Output of a DFT surrogate for materials that may not exist (not first-principles results).

[ML-r2SCAN with hybrid band edges] amorphous Zr0.7Si0.3O2 on Ge (remark: a learned potential made the glass; this method failed a lab check): electron barrier = 2.6 eV
[ML-DFT-r2SCAN] trigonal Tc4Zn2Zr3Hf3 [P-3m1]: shear modulus = 66 GPa
[ML-r2SCAN+U] monoclinic TaCoSrO5 [C2/c]: shear modulus = 50 GPa
[ML-r2SCAN+rVV10 with HSE06 band edges] benitoite-type BaTiSi3O9(0001)/tetragonal PtS(101) heterointerface: valence offset (film less substrate) = -2.4 eV
[ML-DD-RSH-CAM] rhombohedral GaSiP [R3m], phosphorus vacancy (remark: further charges may be stable): transition level above valence band (0/-1) = 0.8 eV
[ML-DFT-r2SCAN] glassy Ga0.06Ge0.28Si0.27Te0.39 (remark: a learned potential made the glass): static dielectric constant = 18
[ML-HSE06+SOC] Al0.25Ga0.75As0.875Sb0.125/In0.3125Al0.6875As on InP(001) (remark: this method failed a lab check): hole barrier from the first layer into the second = 0.4 eV
[ML-HSE06+SOC] In0.1875Ga0.8125N/AlN on AlN(0001) (remark: this method failed a lab check): hole barrier from the first layer into the second = 1.1 eV